* hexagonal BMo3O8H (#186), (11-20) face: ML-r2SCAN+U VBM depth below vacuum 5.6 eV
* triclinic CoSrGe2O5 (#2), (102) face: ML-DFT (r2SCAN) VBM depth below vacuum 4.8 eV
* orthorhombic Nb6Br13F (#41), (010) face: ML-r2SCAN+rVV10 VBM depth below vacuum 5.3 eV
* monoclinic Sb4O4ClF3 (#11), (001) face: ML-r2SCAN+rVV10 VBM depth below vacuum 6.8 eV
* monoclinic SnSr2O4 (#11), (001) face: ML-r2SCAN+rVV10 VBM depth below vacuum 4.6 eV
* BiNpCl8 (Pnma), (001) surface: ML-r2SCAN+rVV10 VBM depth below vacuum 7.9 eV
* orthorhombic CdDyCsSe3 (#63), (111) face: ML-r2SCAN+rVV10 (remark: 4f levels left out) VBM depth below vacuum 4.9 eV
* cubic Co2InSc3 (#214), (110) face: ML-DFT (r2SCAN) VBM depth below vacuum 4.0 eV
* cubic ThBa6O8 (#225), (100) face: ML-r2SCAN+rVV10 VBM depth below vacuum 3.4 eV
* cubic InScF6 (#225), (111) face: ML-DFT (r2SCAN) VBM depth below vacuum 9.5 eV
* tetragonal VLuO4 (#88), (001) face: ML-DFT (r2SCAN) VBM depth below vacuum 7.7 eV
* YAsSe3 (P21/m), (001) surface: ML-r2SCAN+rVV10 VBM depth below vacuum 5.9 eV
* monoclinic C7H15NO4 (#4), (101) face: ML-r2SCAN+rVV10 VBM depth below vacuum 5.9 eV
* monoclinic GaNa6As3 (#14), (001) face: ML-r2SCAN+rVV10 VBM depth below vacuum 3.0 eV
* monoclinic Fe2Li2O3 (#5), (001) face: ML-r2SCAN+rVV10 VBM depth below vacuum 2.0 eV
* tetragonal LuZnAgBaO4 (#82), (100) face: ML-r2SCAN+rVV10 VBM depth below vacuum 4.7 eV
* orthorhombic MoHf3N6 (#36), (110) face: ML-DFT (r2SCAN) VBM depth below vacuum 5.6 eV
* BiVO4 (I41/amd), (001) surface: ML-DFT (r2SCAN) VBM depth below vacuum 7.6 eV
* ZnSiSb2 (I-42d), (100) surface: ML-DFT (r2SCAN) VBM depth below vacuum 4.8 eV
* triclinic AuP10 (#2), (101) face: ML-DFT (r2SCAN) VBM depth below vacuum 5.4 eV
* tetragonal ZrBa3O5 (#123), (112) face: ML-DFT (r2SCAN) VBM depth below vacuum 3.1 eV
* orthorhombic BeYCsTe3 (#63), (010) face: ML-DFT (r2SCAN) VBM depth below vacuum 2.7 eV
* monoclinic AlB3C3 (#14), (010) face: ML-r2SCAN+rVV10 VBM depth below vacuum 4.5 eV
* CrFeZnO4 spinel (#74), (001) face: ML-r2SCAN+U VBM depth below vacuum 5.3 eV
* orthorhombic GaCs2AsSe (#46), (010) face: ML-r2SCAN+rVV10 VBM depth below vacuum 2.5 eV
* monoclinic Ag2BaS2 (#14), (100) face: ML-DFT (r2SCAN) VBM depth below vacuum 4.5 eV
* BiAsO4 (Pbca), (001) surface: ML-DFT (r2SCAN) VBM depth below vacuum 7.7 eV
* orthorhombic PbIn16Ba7Se32 (#66), (011) face: ML-DFT (r2SCAN) VBM depth below vacuum 5.7 eV
* LiTaO3 (Cmcm), (001) surface: ML-DFT (r2SCAN) VBM depth below vacuum 6.9 eV
* triclinic Mo3Zn6Ti3KN17 (#2), (-112) face: ML-DFT (r2SCAN) VBM depth below vacuum 4.5 eV
* rhombohedral Mg4Cd4O3F12 (#160), (11-20) face: ML-r2SCAN+rVV10 VBM depth below vacuum 5.9 eV
* LiBe2AsH2 (P21/m), (201) surface: ML-DFT (r2SCAN) VBM depth below vacuum 5.1 eV